Estimated by a model fitted to DFT

crystal & functional & separation work [J/m²] \\
\hline
Pm-3m LaZn(110) on Fm-3m Th(100) & ML-r2SCAN+rVV10 & 1.84 \\